These calculated values have been blurred a little, so none is exact

4H-SiC, Ti-Be pair (Ti(Si)–Be(Si)) | approximate HSE | acceptor level (0/-) above E_v 0.11 eV